Estimates from a network trained on simulations for materials that may not exist (not first-principles results):

We ran ML-r2SCAN on monoclinic SrCrO₄ and found that its dE_g/dP is -1 meV/GPa.
We ran ML-r2SCAN on Sr₆Co₆WO₁₈ [P1̄] and found that its dE_g/dP is -11 meV/GPa.
When Ba₃GeO [Imma] is calculated with ML-r2SCAN+rVV10, the dE_g/dP is -32 meV/GPa.
When Sr₂Mg₃S₅ [Pmn2₁] is calculated with ML-r2SCAN, the dE_g/dP is -29 meV/GPa.